SrSn0.75Ge0.25O3/SrSnO3 on KTaO3(001) was studied in an ML model of a dielectric-dependent hybrid + SOC (remark: this method failed a lab check), where its band offset VBM(SrSn₀.₇₅Ge₀.₂₅O₃) − VBM(SrSnO₃) equals 0.2 eV. Within ML-r2SCAN, V6PtSi (space group Pm-3) is found to have a Drude plasma frequency of 2.6 eV. The (001) surface of Rh₂PdNa₂Se₆ (space group C2/m) (from the bulk band edges) was studied in ML-HSE06, where its E_vac − E_VBM equals 3.4 eV. Within ML-r2SCAN, VPt3Zn2 (space group P4/mmm) is found to have a bulk modulus B of 201 GPa.